Rough figures, taken from calculations and perturbed at random

approximate HSE predicts that Ge on Ga's site next to Ti on Ga's site in β-Ga2O3 (C2/m) has an E_bind for (Ge_Ga-Ti_Ga)^• formed from Ge_Ga^• + Ti_Ga^× (energy cost of separating the pair) of 0.12 eV.

approximate HSE gives a vacancy–H defect pair (V_Y–H_i) in bixbyite O3Y2 (remark: the host may rearrange around v_Y–H_i(+2); the host may rearrange around v_Y(+1)) an E_bind for (V_Y-H_i)^•• formed from V_Y^• + H_i^• (energy cost of separating the pair) of 1.3 eV.